Surrogate-model predictions

compound & symmetry & system & method & binding energy (positive if they attract) (W_Hf(-1) + K_i(+1) → W_Hf–K_i(0)) [eV] \\
\hline
monoclinic HfO2 & P21/c & W on Hf's site next to interstitial K & surrogate HSE06 & 0.58 \\